# ML estimates for known or invented materials (not calculations)

- tetragonal PuNp4S10 [I4/m]: ML-r2SCAN formation enthalpy -1.88 eV per atom